Surrogate-model predictions

At the estimated r²SCAN+rVV10 level, Fm-3m CaF2(111) on Fm-3m Li2S(111) shows an ideal work of separation of 1.01 J/m^2.
At the estimated r²SCAN+rVV10 level, I41md NbP(001) on Fm-3m NdSb(100) shows an ideal work of separation of 2.38 J/m^2.
According to estimated r²SCAN+rVV10, I4/mmm NbPd3(112) on P3221 SiO2(10-10) (remark: this method failed a lab check: work of separation) has an ideal work of separation of 3.19 J/m^2.
At the estimated r²SCAN+rVV10 level, face-centered cubic Ag(111) deposited on L12 ScRh3(111) shows an ideal work of separation of 3.04 J/m^2.
According to estimated r²SCAN+rVV10, hexagonal CdSe(0001)B deposited on λ-LaBO3(100) has an ideal work of separation of 0.67 J/m^2.
According to estimated r²SCAN+rVV10, PtSi(111) (MnP structure) covered by Pb(001) (remark: this method has passed no lab check, and failed one on pairs that react) has an ideal work of separation of 1.4 J/m^2.
According to estimated r²SCAN+rVV10, hexagonal AlB2(10-11) deposited on cubic GaSb(111)A (remark: this method failed a lab check: work of separation) has an ideal work of separation of 1.07 J/m^2.
According to estimated r²SCAN+rVV10, rhombohedral Ni3S2(10-11) deposited on rock-salt MgO(100) (remark: this method failed a lab check: work of separation) has an ideal work of separation of 0.78 J/m^2.
According to estimated r²SCAN+rVV10, α-W(111) deposited on cubic SrTiO3(110) (remark: this method failed a lab check: work of separation) has an ideal work of separation of 2.08 J/m^2.
According to estimated r²SCAN+rVV10, B2 VTc(110) deposited on α-W(110) has an ideal work of separation of 5.87 J/m^2.
At the estimated r²SCAN+rVV10 level, tetragonal BaS3(100) deposited on cubic PbS(100) shows an ideal work of separation of 0.47 J/m^2.
At the estimated r²SCAN+rVV10 level, hexagonal Ta2AlC(0001) deposited on rhombohedral NaErS2(0001) (remark: this method failed a lab check: work of separation) shows an ideal work of separation of 0.67 J/m^2.
At the estimated r²SCAN+rVV10 level, MgSiN2(100) (β-NaFeO2 structure) covered by TiAl(101) (remark: this method failed its lab check) shows an ideal work of separation of 2.6 J/m^2.
At the estimated r²SCAN+rVV10 level, trigonal BaSb2O6(10-12) deposited on tetragonal CaMoO4(001) shows an ideal work of separation of 1.03 J/m^2.
According to estimated r²SCAN+rVV10, rock-salt InTe(111) deposited on hexagonal Re(0001) has an ideal work of separation of 2.03 J/m^2.
According to estimated r²SCAN+rVV10, D8m V5Si3(100) deposited on orthorhombic Mg2SiO4(100) (remark: this method failed a lab check: work of separation) has an ideal work of separation of 1.45 J/m^2.
At the estimated r²SCAN+rVV10 level, L12 ScRh3(110) deposited on orthorhombic Y4C5(010) shows an ideal work of separation of 4.03 J/m^2.
At the estimated r²SCAN+rVV10 level, monoclinic Co2Al9(101) deposited on rhombohedral MoS2(0001) (remark: this method failed a lab check: work of separation) shows an ideal work of separation of 1.18 J/m^2.
At the estimated r²SCAN+rVV10 level, tetragonal V8N(110) deposited on orthorhombic BaTiO3(010) (remark: this method failed a lab check: work of separation) shows an ideal work of separation of 2.44 J/m^2.
According to estimated r²SCAN+rVV10, tetragonal Zr5Te4(110) deposited on tetragonal Hf5Te4(110) has an ideal work of separation of 1.45 J/m^2.
According to estimated r²SCAN+rVV10, bcc Na(100) deposited on cubic MgRh2O4(100) (remark: this method failed a lab check: work of separation) has an ideal work of separation of 3.06 J/m^2.
According to estimated r²SCAN+rVV10, tetragonal Ga2AsP(112) [zincblende (110)] deposited on tetragonal AlGaAs2(112) [zincblende (110)] has an ideal work of separation of 1.89 J/m^2.
According to estimated r²SCAN+rVV10, fcc Rh(111) deposited on hexagonal Zr5Ge3(0001) has an ideal work of separation of 4.25 J/m^2.
According to estimated r²SCAN+rVV10, Fm-3m VH2(111) on R-3 MgTiO3(0001) (remark: this method failed a lab check: work of separation) has an ideal work of separation of 1.47 J/m^2.
At the estimated r²SCAN+rVV10 level, Fm-3m ThP(100) on I-4 ZnIn2Se4(100) (remark: this method failed a lab check: work of separation) shows an ideal work of separation of 1.04 J/m^2.
According to estimated r²SCAN+rVV10, marcasite-type CuSe2(101) deposited on cubic Ge(100) (remark: this method failed a lab check: work of separation) has an ideal work of separation of 1.22 J/m^2.
At the estimated r²SCAN+rVV10 level, tetragonal TiAl3(001) deposited on orthorhombic Bi2TeO5(100) (remark: this method failed a lab check: work of separation) shows an ideal work of separation of 2.62 J/m^2.
At the estimated r²SCAN+rVV10 level, tetragonal K2MgH4(001) deposited on cubic PtP2(100) shows an ideal work of separation of 0.57 J/m^2.
According to estimated r²SCAN+rVV10, CaCu5-type YCo5(11-21) deposited on β-SiB3(100) (remark: this method failed a lab check: work of separation) has an ideal work of separation of 4.25 J/m^2.
At the estimated r²SCAN+rVV10 level, tetragonal CoPt(001) deposited on orthorhombic Sr3Sn2O7(100) (remark: this method failed a lab check: work of separation) shows an ideal work of separation of 0.83 J/m^2.
According to estimated r²SCAN+rVV10, orthorhombic ThS2(001) deposited on orthorhombic Ag2O3(110) has an ideal work of separation of 3.27 J/m^2.
At the estimated r²SCAN+rVV10 level, trigonal AgScSe2(10-10) deposited on hexagonal MoSe2(0001) shows an ideal work of separation of 0.25 J/m^2.